Surrogate-model predictions for real and hypothetical materials (not simulated directly)

formula	space group	theory	estimated energy gap [eV]
BGa2AsN	Cmcm	ML-r²SCAN	0.00